- InSc7O12 (space group P-1): ML-r²SCAN electron band mass 1.2 m_0
- In2AuKSeS3 (space group P3m1, #156): ML-r2SCAN+rVV10 electron band mass 0.3 m_0